Estimated by a model fitted to DFT

ML-estimated HSE06 predicts that a nearest-neighbor W(Ge)–As(Si) pair in zinc-blende GeSi (atomically ordered alloy) has a binding energy Eb (As(Si)⁺¹ + W(Ge)⁰ + e⁻ -> (As(Si)-W(Ge))⁰, isolated defects minus complex) of 0.69 eV.
estimated r²SCAN gives Ge migration by the interstitial mechanism in AlAs (F-43m) (zinc-blende, charge +1) a migration barrier of 1.1 eV.
ML-HSE06 predicts that a nearest-neighbor Hf(Y)–Ag(Y) pair in cubic yttrium sesquioxide (remark: shallow levels aren't counted) has a double donor level (+2/+1) above Ev of 0.3 eV.
estimated HSE06 gives a nearest-neighbor Se(As)–Sb(Ga) pair in cubic gallium monoarsenide a binding energy Eb (Fermi energy at the valence band edge, isolated defects minus complex) of -0.97 eV.
estimated HSE06 predicts that a nearest-neighbor Sn(Si)–Ga(Si) pair in alpha-quartz silicon(IV) oxide (P3₂21) has a binding energy Eb (Fermi energy at the valence band edge, isolated defects minus complex) of 0.17 eV.
surrogate HSE06 predicts that a nearest-neighbor Na(Zr)–Al(Zr) pair in monoclinic zirconium(IV) oxide (remark: shallow levels aren't counted) has a transition level (-2/-4) above Ev of 2.17 eV.
ML-predicted HSE06 gives a nearest-neighbor Nᵢ–P(O) pair in monoclinic gallium sesquioxide (remark: shallow levels aren't counted) a transition level (+2/0) above Ev of 2.54 eV.
ML-HSE06 predicts that Sr on Ge's site next to interstitial Cl in alpha-quartz GeO2 (P3121) has a binding energy Eb (Sr(Ge)⁺¹ + Clᵢ⁺¹ -> (Sr(Ge)-Clᵢ)⁺², isolated defects minus complex) of 1.05 eV.
surrogate HSE06 gives a nearest-neighbor Cᵢ–Mn(Si) pair in diamond cubic elemental silicon (Fd3̄m) a binding energy Eb (neutral pair from neutral constituents, isolated defects minus complex) of 1.36 eV.
surrogate HSE06 predicts that C migration by the vacancy mechanism in La2O3 (P-3m1) (hexagonal, on O's site, paired with a vacancy of O, charge -2) has a migration barrier of 2.25 eV.
ML-predicted HSE06 gives a nearest-neighbor Y(B)–C(N) pair in hexagonal boron nitride a binding energy Eb (C(N)⁻¹ + Y(B)⁰ -> (C(N)-Y(B))⁻¹, isolated defects minus complex) of 0.16 eV.
estimated HSE06 predicts that Ge on Si's site next to Zn on C's site in 4H-SiC (P63mc) has a binding energy Eb (neutral pair from neutral constituents, isolated defects minus complex) of 0.19 eV.
ML-estimated r²SCAN predicts that Inᵢ diffusion in polar orthorhombic hafnium(IV) oxide (Pca2₁) (q=+3) has a migration barrier of 2.15 eV.
estimated r²SCAN gives vacancy-mediated Zr diffusion on the Ca sublattice in fluorite-type calcium difluoride (Fm3̄m) (q=-2) a migration barrier of 2.41 eV.
surrogate HSE06 gives a pair made of substitutional Ag on the Be site and substitutional Ti on the Be site in bromellite (BeO) (remark: shallow levels aren't counted) an acceptor ionization energy (0/-1) of 6.04 eV.
surrogate HSE06 predicts that a nearest-neighbor Cd(W)–C(Se) pair in 2H-tungsten(IV) selenide (remark: shallow levels aren't counted) has an acceptor ionization energy (0/-1) of 0.53 eV.